Surrogate-model predictions

## alpha-Al2O3, N at a site normally held by O adjacent to a single Cl interstitial
surrogate HSE06 results
remark: shallow levels aren't counted
ε(+4/+2) referenced to the valence band edge: 0.62 eV

## diamond cubic Si [Fd-3m], interstitial Fe next to interstitial vanadium (V, which isn't a vacancy)
ML-predicted HSE06 hybrid DFT results
remark: shallow levels aren't counted
transition level ε(+/2+) measured from the VBM: 0.31 eV

## β-Si3N4, Hf atom occupying a Si site paired with Zr substituting for Si
ML-HSE06 results
remark: shallow levels aren't counted
thermodynamic charge transition level (-1/-2) from the valence band: 4.74 eV

## germanium, Sn_Ge-F_i complex
ML-estimated HSE06 results
remark: shallow levels aren't counted
ε(+1/-1) − E_V: 0.12 eV

## α-quartz SiO2, Sb on the Si sublattice in the first coordination shell of C substituting for O
ML-estimated HSE06 results
remark: shallow levels aren't counted
ε(+1/0) − E_V: 3.17 eV

## bulk 2H-MoS2, one Ni atom in an interstitial position directly beside an extra N atom between lattice sites
ML-estimated HSE06 results
remark: shallow levels aren't counted
E(0/-1) − E_VBM: 1.09 eV

## anatase TiO2 [I41/amd], Ga_O-Li_i complex
ML-estimated HSE06 results
remark: shallow levels aren't counted
+6/+4 ionization level above the VBM: 2.17 eV

## baddeleyite-type HfO2, complex of an extra F atom between lattice sites and P at a site normally held by O at nearest-neighbour separation
estimated HSE06 results
remark: shallow levels aren't counted
ε(0/-2) above the valence band maximum: 3.22 eV